# Properties predicted by machine learning for materials that may not exist (not calculations)

ML-r2SCAN meta-GGA run on HfIr3/3C-SiC(110) Schottky contact finished: interfacial energy γ = 2.03 J m-2
ML-r2SCAN with HSE06 band edges run on Si6GeBr2N10 [No. 160], native N interstitial (remark: further charges may be stable) finished: (0/1-) CTL above the VBM = 1.75 eV
ML-r2SCAN with hybrid band edges run on amorphous Ta0.9In0.1O2.4/Si interface (remark: a learned potential made the glass; this method failed a lab check) finished: conduction band offset (insulator relative to the semiconductor) = 0.64 eV
ML-r2SCAN meta-GGA run on CaSiN2 [No. 64] finished: predicted band gap = 3.72 eV
ML-HSE06 hybrid DFT run on Sr3MnO5 [C2/m] finished: predicted band gap = 2.94 eV
ML-r2SCAN and r2SCAN+rVV10 run on SnSr2Te2S2 [No. 11] finished: ε∞ = 6.69
ML-HSE06 hybrid DFT run on In2Al2Se3S [No. 5], missing S atom (remark: further charges may be stable) finished: (0/1-) CTL above the VBM = 1.42 eV
ML-RPBE run on CoCaGe [No. 129], (001) face finished: Ead of H using RPBE = 0.01 eV
ML-r2SCAN meta-GGA run on Sc2ZnSb [Amm2] finished: shear elastic modulus = 49 GPa
ML-r2SCAN with HSE06's shift run on amorphous Bi61P21Ni18 oxide (remark: a learned potential made the glass; this method failed a lab check) finished: predicted Eg (Tauc) = 3.62 eV
ML-r2SCAN+rVV10 with HSE06 band edges run on CuPd(110)–BeO(10−10) interface finished: Ec − EF at the interface = 5.64 eV
ML-r2SCAN meta-GGA run on ZnTiGe [No. 62], (012) face finished: WF = 4.36 eV
ML-HSE06 hybrid DFT run on CuIn2Si2N5 [Aea2], (171) surface, from the bulk band edges finished: valence band maximum below the vacuum level = 5.39 eV
ML-r2SCAN meta-GGA run on Mg3B2N4 [No. 174] finished: electron effective mass m* = 0.39 mₑ
ML-r2SCAN meta-GGA run on amorphous GeAsS (atomic ratio Ge:As:S = 22:25:53) (remark: a learned potential made the glass) finished: static relative permittivity εr = 8.6
ML-HSE06 hybrid DFT run on RbAsS3 [No. 60] finished: predicted band gap = 2.60 eV
ML-r2SCAN+rVV10 run on tetragonal SrS2(112) on top of cubic Cu3TaSe4(100) (remark: this method failed a lab check) finished: W_sep = 0.92 J m-2
ML-HSE06 + spin-orbit coupling run on Ge/In0.5Ga0.5As0.125P0.875 on AlAs0.9375Sb0.0625(110) (remark: this method failed a lab check) finished: ΔEc (second layer relative to the first layer) = 0.21 eV
ML-r2SCAN+rVV10 with HSE06 band edges run on HfZn2O4 [No. 70], Hf on the Zn site (remark: further charges may be stable) finished: (1+/0) CTL above the VBM = 4.08 eV
ML-r2SCAN+rVV10 run on Ir(111)/single-layer TiS3 finished: unrelaxed W_sep = 2.11 J m-2
ML-r2SCANh run on Pb5Ga3F19 [I4cm] finished: εs = 21.0
ML-r2SCAN meta-GGA run on Rh2Zr2Sc [No. 139], (001) face finished: specific surface energy = 1.55 J m-2
ML-r2SCAN meta-GGA run on amorphous SiO2/HfO2 with an oxide layer of 75% Pb and 25% B (remark: a learned potential made the glass; this method failed a lab check; the HfO2 is largely crystalline) finished: ΔVT = -0.856 V
ML-r2SCAN+rVV10 run on InCd2SbTe2 [No. 44], (101) face finished: valence band maximum below the vacuum level = 5.19 eV